Compound	Symmetry	Method	Remark	Result
amorphous 48.9ZnO·25.5SiO2·19.1WO3·6.4Nb2O5	-	ML-r2SCAN+rVV10	a learned potential made the glass	density 4.82 g/cm³
Pr3V7Te18Rh	Pa-3	ML-r2SCAN	-	bulk modulus 54 GPa